At the ML-DFT-r2SCAN level, orthorhombic BaOSSn(102) surface [Pbcm, no. 57] shows a valence band maximum below the vacuum level of 4.1 eV. According to ML-HSE06 + SOC, Al0.0625Ga0.9375As0.4375Sb0.5625/Al0.1875Ga0.8125As0.875P0.125 on GaAs(001) (remark: this method failed a lab check) has a band offset VBM(Al$_{0.0625}$Ga$_{0.9375}$As$_{0.4375}$Sb$_{0.5625}$) − VBM(Al$_{0.1875}$Ga$_{0.8125}$As$_{0.875}$P$_{0.125}$) of 0.9 eV. At the ML-r²SCAN+rVV10 level, ML PtTe$_{2}$ contacted by Pt$_{3}$Sn(111) shows a work of adhesion W$_{adh}$ for rigid separation of 1.4 J/m². At the ML-r²SCAN+rVV10 with HSE06 band edges level, the V$_{\mathrm{S}}$ defect in monoclinic In$_{3}$Ir$_{5}$S$_{12}$ [C2/c, no. 15] (at the allowed chemical potentials that minimize its formation energy) (remark: further charges may be stable) shows a formation energy with the Fermi level at midgap of 1.7 eV. According to ML-DFT-r2SCAN, Cd4ZrAs4 [P-1] has a conduction-band effective mass of 0.3 m_0. At the ML-DFT-r2SCAN level, amorphous Hf61Al32Zr7 oxide (remark: a learned potential made the glass) shows a static k value of 16. According to ML-DFT-r2SCAN, the (10-17) surface of NaSc2AsSe2 [R-3m] has a valence band maximum below the vacuum level of 4.6 eV. According to ML-r²SCAN with HSE06 band edges, the La$_{\mathrm{Ca}}$ defect in tetragonal BCaN$_{3}$Sr$_{2}$ [P4/mmm, no. 123] (remark: further charges may be stable) has a transition level ε(0/+1) measured from the VBM of 1.7 eV.